Q: What does ML-r2SCAN give for Zr4Fe3PdN8 [P21212]?
A: The min. plasma freq. is 0.83 eV.

Q: What does ML-r2SCAN and r2SCAN+rVV10 give for Be8Zn3HgPb2Se16 [C2/c]?
A: The electronic polarisability is 79 Å³ per formula unit.